Estimated by a model fitted to DFT

One Cu atom in an interstitial position and the Te_Si substitutional defect on neighbouring sites in 4H-SiC [P63mc] was studied in surrogate HSE06, where its binding energy (positive if they attract) (Te_Si(0) + Cu_i(+1) → Te_Si–Cu_i(+1)) equals 0.97 eV. The Na_Hf-Zr_Hf pair in HfSiO4 [I41/amd] was studied in surrogate HSE06, where its binding energy (Fermi level at the valence band's top) equals -0.09 eV. Within ML-predicted HSE06, interstitial Pd atoms carrying total charge +2 in HfO2 (polar orthorhombic) is found to have a migration enthalpy of 2.28 eV. Within surrogate HSE06, Sn on the Ga site beside a P_In substitution in InGaZnO4 [P2/m] (an ordered alloy) is found to have a binding energy (positive if they attract) (P_In(0) + Sn_Ga(+1) → P_In–Sn_Ga(+1)) of 0.24 eV. C substituting for O as a nearest neighbour of substitutional Re on the Hf site in HfZrO4 [Pc] (an ordered alloy) was studied in surrogate HSE06, where its binding energy (positive if they attract) (C_O(0) + Re_Hf(+1) → C_O–Re_Hf(+1)) equals 2.46 eV. One Fe atom in place of a host La atom in the first coordination shell of one Ca atom in place of a host La atom in rhombohedral LaAlO3 was studied in ML-estimated HSE06 (remark: shallow levels aren't counted), where its transition level below conduction band (-2/-3) equals 0.31 eV. Within ML-HSE06, Ge on Si's site next to interstitial Li in α-quartz SiO2 (remark: shallow levels aren't counted) is found to have a depth of the +1/-1 level below the CBM of 2.33 eV. Within ML-HSE06, a single Mo atom replacing Ga and the Ba_Ga substitutional defect on neighbouring sites in beta-Ga2O3 is found to have a binding energy of the complex formed via Ba_Ga(-1) + Mo_Ga(+1) → Ba_Ga–Mo_Ga(0) of 0.53 eV. Substitutional Si on the O sublattice paired with a Ti_Zr substitution in monoclinic ZrO2 was studied in estimated HSE06 (remark: shallow levels aren't counted), where its +4/+2 level, VBM-referenced equals 2.67 eV. Within ML-HSE06, titanium in place of one gallium atom beside a chlorine atom occupying an arsenic site in zinc-blende GaAs [F-43m] is found to have a charge-conserving binding energy for Cl_As(+1) + Ti_Ga(0) → Cl_As–Ti_Ga(+1) of 0.63 eV. A single Si atom replacing Sr in the first coordination shell of the O monovacancy in tetragonal SrTiO3 was studied in surrogate HSE06, where its energy gain upon Si_Sr(+2) + v_O(+2) → Si_Sr–v_O(+4) equals 0.25 eV. One H atom in an interstitial position paired with C on the Se sublattice at nearest-neighbour distance in bulk 2H-WSe2 was studied in ML-estimated HSE06, where its binding energy in the neutral charge state equals 2.43 eV. The nickel interstitial next to the vanadium interstitial in diamond cubic silicon [Fd-3m] was studied in ML-estimated hybrid DFT (HSE06), where its binding energy E_b (energy released on pairing) for neutral defects equals 0.42 eV. Within ML-predicted HSE06, the first-neighbour pair formed by substitutional K on the In site and Mo occupying one In site in CuAu-I ordered InGaAs2 [P-4m2] (an ordered alloy) (remark: shallow levels aren't counted) is found to have a transition level above valence band (0/-1) of 0.11 eV. The Mo_W-P_S pair in 2H-WS2 [P63/mmc] was studied in ML-HSE06, where its reaction energy gain for Mo_W(0) + P_S(-1) → Mo_W–P_S(-1) equals -0.12 eV. Within ML-predicted HSE06, the Cr_i-Na_i pair in bixbyite In2O3 is found to have a binding energy of the complex formed via Cr_i(0) + Na_i(+1) → Cr_i–Na_i(+1) of 0.23 eV. The As_N-Zn_Al pair in wurtzite AlN was studied in estimated HSE06, where its energy released by the reaction As_N(+3) + Zn_Al(+1) → As_N–Zn_Al(+4) equals 2.72 eV. Within estimated HSE06, Te on the O sublattice paired with the Mg_Zn substitutional defect at nearest-neighbour distance in wurtzite ZnO (remark: shallow levels aren't counted) is found to have a E_C − ε(+2/+1) of 2.18 eV. Within ML-estimated r2SCAN, interstitial I atoms in the -1 charge state in garnet Y3Al5O12 is found to have a migration barrier of 1.07 eV. S occupying one Sb site with Ca on the Ga sublattice as its nearest neighbour in zinc-blende GaSb was studied in ML-predicted HSE06, where its energy gain upon Ca_Ga(-1) + S_Sb(+1) → Ca_Ga–S_Sb(0) equals 0.94 eV. Te on interstitial sites, q = 0 in LiTaO3 [R3c] (rhombohedral) was studied in surrogate HSE06, where its hopping barrier for long-range diffusion equals 0.94 eV. Within surrogate HSE06, a nearest-neighbor pair of an extra, interstitial Ge atom and As in place of one Si atom in zinc-blende SiGe (an ordered alloy) is found to have a reaction energy gain for As_Si(+1) + Ge_i(0) → As_Si–Ge_i(+1) of 0.16 eV. Within estimated HSE06, the first-neighbour pair formed by the Li interstitial and Mo on the Ga sublattice in wurtzite GaN is found to have a binding energy of the pair in charge state +4 of -1.35 eV. Within ML-HSE06, carbon substituting for copper paired with chlorine on the oxygen site in cuprite Cu2O is found to have a binding energy (positive if they attract) (Fermi level at the valence band's top) of 0.1 eV.